Surrogate-model predictions

Im-3m Ta(111) on F-43m ZnSe(110) by estimated r2SCAN+rVV10 (remark: this method failed a lab check: work of separation) → interface separation energy 2.34 J/m^2
Fm-3m Al(111) on Fm-3m SrCl2(110) by estimated r2SCAN+rVV10 (remark: this method failed a lab check: work of separation) → interface separation energy 0.31 J/m^2
P63/mmc Ti2InN(0001)/R-3m La2GeI2(0001) interface by estimated r2SCAN+rVV10 (remark: this method failed a lab check: work of separation) → interface separation energy 0.62 J/m^2
Pm-3m RbCaF3(110) on P4/nmm LaCuOSe(100) by estimated r2SCAN+rVV10 → interface separation energy 0.86 J/m^2
Y2Si2O7(110) (thortveitite type) covered by Sn(100) by estimated r2SCAN+rVV10 (remark: this method failed a lab check: a work of adhesion's change between two substrates) → work of interfacial separation per unit area 0.48 J/m^2
Im-3m W(110)/P213 FeSi(100) interface by estimated r2SCAN+rVV10 (remark: this method failed a lab check: work of separation) → interface separation energy 5.05 J/m^2
P-6m2 WC(10-10)/Fddd TiSi2(010) interface by estimated r2SCAN+rVV10 → interface separation energy 3.78 J/m^2
P4/nmm AgLaOS(001) on C2/c Ba2ZnO3(001) by estimated r2SCAN+rVV10 → interface separation energy 1.1 J/m^2